Properties predicted by machine learning for possibly hypothetical materials:

LiBa2BiTe (space group P63/mmc) / ML-r2SCAN+rVV10 shifted to the HSE06 gap / birefringence (λ = 589 nm): 0.3
Na8HfZnSi5P5 (space group P-1) / ML-r2SCAN with spin–orbit coupling / α (VB spin splitting): 0.000 eV Å
BaSrAlSbO6 (space group F-43m) / ML-r²SCAN / largest effective transverse piezoelectric coefficient of a clamped film: 0.33 C/m²
C13H11IrNS6 (space group P-1) / ML-r2SCAN+rVV10 shifted to the HSE06 gap / birefringence (λ = 589 nm): 1.1
La2YTiP4 (space group P2/m) / ML-r²SCAN / maximum plasma frequency: 3.4 eV
SrMoBr5 (space group C2/c) / ML-r2SCAN+U / Weiss constant θ: -13 K
InAgW2O8 (space group C2/m) / ML-HSE06 / cell volume per atom: 13 Å³ per atom
AlGaN (Al fraction 0.8125)/In0.0625Al0.6875Ga0.25N heterojunction, pseudomorphic on GaN(0001) / ML-HSE06 with spin–orbit coupling / estimated Eg(In0.0625Al0.6875Ga0.25N): 4.3 eV
Ca3Y2In3Pt16 (space group I4/mmm) / ML-r²SCAN / elastic tensor component C33: 214 GPa
Sr5In3Si8Rh6 (space group P-6m2) / ML-r²SCAN / light transmittance τv of a 10 nm layer: 37 %
Hf3ZrGa2SiSb4 (space group Amm2) / ML-r²SCAN / average acoustic velocity: 3.1 km/s
DyFeO3 orthoferrite / ML-r2SCAN+U / phonon cutoff frequency: 667 cm-1
Rb6I5Br (space group C2/m) / ML-r2SCAN+rVV10 shifted to the HSE06 gap / threshold energy for direct absorption of 1 per micrometer: 5.0 eV
BaP10 (space group Cmc21) / ML-r²SCAN / largest longitudinal component of the piezoelectric stress tensor in any direction: 0.3 C/m²
Ca10Th3In5Co6Pd12 (space group P-6m2) / ML-r²SCAN / volume-specific absorption cross-section σ_abs/V of a small sphere in H₂O (400–700 nm): 21 μm²/μm³
Ba6IrO (space group P-31m) / ML-r²SCAN / absolute spin polarisation at the Fermi level: 10 %